Properties predicted by machine learning for materials that may not exist (not calculations).

| crystal | functional | remark | density (d) [g cm⁻³] |
|---|---|---|---|
| a-SnInZnBOx (Sn:In:Zn:B = 61:23:9:7) | ML-r²SCAN+rVV10 | a learned potential made the glass | 6.41 |
| a-TiTeNbOx (Ti:Te:Nb = 58:33:9) | ML-r²SCAN+rVV10 | a learned potential made the glass | 4.57 |
| a-BiSiInOx (Bi:Si:In = 73:18:9) | ML-r²SCAN+rVV10 | a learned potential made the glass | 7.54 |
| a-InS (atomic ratio In:S = 40:60) | ML-r²SCAN+rVV10 | a learned potential made the glass | 4.68 |
| a-HfScGaOx (Hf:Sc:Ga = 52:34:14) | ML-r²SCAN+rVV10 | a learned potential made the glass | 7.24 |
| a-Hf–Al–B–C (62 at.% Hf, 12 at.% Al, 21 at.% B and 5 at.% C) | ML-r2SCAN | a learned potential made the glass | 11.65 |
| a-Zn-Si-O-N (cation ratio Zn:Si = 58:42, N/(N+O) = 0.5) | ML-r²SCAN+rVV10 | a learned potential made the glass | 4.14 |
| a-TeZrMgOx (Te:Zr:Mg = 49:32:19) | ML-r²SCAN+rVV10 | a learned potential made the glass | 5.11 |
| amorphous Fe22Co38P40 | ML-r2SCAN | a learned potential made the glass | 6.83 |
| amorphous Si53Al22Ge14Co11 oxide | ML-r²SCAN+rVV10 | a learned potential made the glass | 2.76 |
| a-LaSiBOx (La:Si:B = 41:40:19) | ML-r²SCAN+rVV10 | a learned potential made the glass | 4.32 |
| a-Hf-Mg-Sr-O-N (cation ratio Hf:Mg:Sr = 79:11:10, N/(N+O) = 0.06) | ML-r²SCAN+rVV10 | a learned potential made the glass | 8.53 |
| a-Zr–As–Se (45 at.% Zr, 41 at.% As and 14 at.% Se) | ML-r²SCAN+rVV10 | a learned potential made the glass | 5.97 |
| a-Zn–Te–S (21 at.% Zn, 70 at.% Te and 9 at.% S) | ML-r²SCAN+rVV10 | a learned potential made the glass | 5.38 |
| amorphous In60Zn27Se8W5 oxide | ML-r²SCAN+rVV10 | a learned potential made the glass | 6.49 |
| a-Hf-Zr-Si-O-N (cation ratio Hf:Zr:Si = 79:15:6, N/(N+O) = 0.5) | ML-r²SCAN+rVV10 | a learned potential made the glass | 9.08 |